Calculated results with some random noise added

C (Fd-3m), Al on C's site next to N on C's site / approximate DFT-HSE06 / binding energy ((Al_C-N_C)′′ formed from Al_C′ + N_C′, positive means attraction) 1.48 eV
c-Si, Ge_Si-B_Si pair / approximate DFT-HSE06 / binding energy ((B_Si-Ge_Si)′ formed from B_Si′ + Ge_Si^{×}, positive means attraction) 0.09 eV
2H-MoS2, Ta_Mo-P_S pair / approximate DFT-HSE06 / charge-state transition level (−1/−2) referenced to the VBM 0.21 eV
alpha-quartz SiO2, Mg_Si-Al_Si pair / approximate DFT-HSE06 (remark: the host may rearrange around Al_Si–Mg_Si(0); the host may rearrange around Mg_Si(0)) / binding energy ((Al_Si-Mg_Si)^{×} formed from Al_Si^{×} + Mg_Si^{×}, positive means attraction) 1.51 eV
hexagonal GaN, B_Ga-As_N pair / approximate DFT-HSE06 / binding energy ((As_N-B_Ga)^{•} formed from As_N^{•} + B_Ga^{×}, positive means attraction) 1.13 eV
monoclinic ZrO2 (#14), migration of the Ta interstitial, q=+2, unpaired electrons: 1 / approximate DFT-r2SCAN / migration barrier E_m in the [1 0 1] direction 2.48 eV
hafnon (HfSiO4), H_i-V_O pair / approximate DFT-HSE06 / binding energy ((V_O-H_i)′′′ formed from V_O′′ + H_i′, positive means attraction) 0.63 eV
β-Si3N4, O_i-B_Si pair / approximate DFT-HSE06 (remark: B_Si–O_i(0) can rearrange into a lower defect; B_Si–O_i can rearrange into a lower defect) / binding energy ((B_Si-O_i)^{×} formed from B_Si^{×} + O_i^{×}, positive means attraction) 1.23 eV
alpha-Al2O3 (R-3c), Hf on Al's site next to N on O's site / approximate DFT-HSE06 / charge-state transition level (0/−1) referenced to the VBM 7.32 eV
cubic MgO (#225), N_O-B_Mg pair / approximate DFT-HSE06 (remark: B_Mg–N_O(+4) has rearranged away from the named sites; B_Mg–N_O(+4) may not be converged) / charge-state transition level (+4/0) referenced to the VBM 1.49 eV
alpha-SnO (#129), Na_Sn-F_O pair / approximate DFT-HSE06 / binding energy (p-type limit, E_F = E_v, positive means attraction) 0.9 eV
bixbyite In2O3 (#206), F–vacancy pair moving on the O sublattice, q=+1 / approximate DFT-HSE06 (remark: r2SCAN's barrier changed by -0.48 eV from the smaller supercell to the larger, so it may not be converged in the cell's size; The final single points moved r2SCAN's barrier by +0.17 eV, so it depends on the k-points, or on which electronic state a run finds; At the lowest form or the saddle a carrier is only weakly bound, and spreads over much of the supercell) / migration energy (E_m) for three-dimensional transport 1.51 eV
zinc blende InP, Sn_In-Se_P pair / approximate DFT-HSE06 / binding energy (neutral defects, positive means attraction) 0.06 eV
hexagonal La2O3 (#164), migration of the vanadium interstitial, q=+5 / approximate DFT-r2SCAN (remark: The lowest form's or the saddle's largest moves, in the smaller cell and then in HSE06, add up to over 0.8 Å, so HSE06's value is less sure) / ΔE_m for migration in the (0 0 1) plane 0.9 eV
beta-Ga2O3, N_O-Mg_Ga pair / approximate DFT-HSE06 / binding energy ((Mg_Ga-N_O)′′ formed from Mg_Ga′ + N_O′, positive means attraction) -0.49 eV
zinc blende ZnSe (#216), migration of the Cl interstitial, q=+1 / approximate DFT-r2SCAN / migration energy (E_m) for three-dimensional transport 0.02 eV
ferroelectric orthorhombic HfO2, Y_Hf-Si_Hf pair / approximate DFT-HSE06 (remark: the host may rearrange around Si_Hf–Y_Hf(+1)) / binding energy ((Si_Hf-Y_Hf)^{•} formed from Si_Hf^{•} + Y_Hf^{×}, positive means attraction) -0.13 eV
CuAu-I ordered InGaAs2 (P-4m2), Si on In's site next to a vacancy of As, an ordered alloy / approximate DFT-HSE06 / binding energy (p-type limit, E_F = E_v, positive means attraction) -0.79 eV
garnet Y3Al5O12 (#230), migration of the Be interstitial, q=+2 / approximate DFT-r2SCAN / migration energy (E_m) for three-dimensional transport 0.94 eV
InGaZnO4 (P2/m), N on O's site next to a vacancy of O, an ordered alloy / approximate DFT-HSE06 (remark: the host may rearrange around N_O–v_O(+4); N_O–v_O(+4) may not be converged) / charge-state transition level (+4/+2) under the CBM 3.08 eV
diamond-cubic Ge (#227), Ga_Ge-Al_Ge pair / approximate DFT-HSE06 (remark: Al_Ge–Ga_Ge(-1) may not be converged) / charge-state transition level (−1/−2) under the CBM 0.58 eV
HfZrO4 (Pc), Sc on Hf's site next to Ti on Hf's site, an ordered alloy / approximate DFT-HSE06 / charge-state transition level (−1/−2) referenced to the VBM 3.99 eV
rutile GeO2 (#136), migration of the Si interstitial, q=+2 / approximate DFT-HSE06 (remark: At the lowest form or the saddle a carrier is only weakly bound, and spreads over much of the supercell) / migration barrier E_m in the [0 0 1] direction 1.71 eV
bulk 2H-WSe2 (#194), S–vacancy pair moving on the Se sublattice, q=0 / approximate DFT-HSE06 / ΔE_m for migration in the (0 0 1) plane 3.24 eV
cubic Y2O3 (#206), V_Y-V_O pair / approximate DFT-HSE06 (remark: the host may rearrange around v_O–v_Y(+2)) / charge-state transition level (+2/−1) under the CBM 4.49 eV
w-AlN, Y_Al-C_N pair / approximate DFT-HSE06 / charge-state transition level (+3/0) referenced to the VBM 0.99 eV
cubic GaAs, Si_As-Cu_Ga pair / approximate DFT-HSE06 (remark: Cu_Ga–Si_As can rearrange into a lower defect) / binding energy (neutral defects, positive means attraction) 0.8 eV
4H-SiC, S_C-As_Si pair / approximate DFT-HSE06 / binding energy (neutral defects, positive means attraction) 1.28 eV
tetragonal SrTiO3 (#140), migration of the Ge interstitial, q=+4 / approximate DFT-r2SCAN / migration energy (E_m) for three-dimensional transport 1.05 eV
zinc-blende AlAs (F-43m), Be on Al's site next to Te on As's site / approximate DFT-HSE06 / binding energy (n-type limit, E_F = E_c, positive means attraction) 0.68 eV
orthorhombic Si2N2O (#36), migration of the Ge interstitial, q=+2 / approximate DFT-r2SCAN / migration barrier E_m in the [0 0 1] direction 1.21 eV
2H-WS2 (#194), Re_W-O_S pair / approximate DFT-HSE06 (remark: the donor level of Re_W is probably too deep) / binding energy (E_F = E_v + E_g/2, positive means attraction) -0.03 eV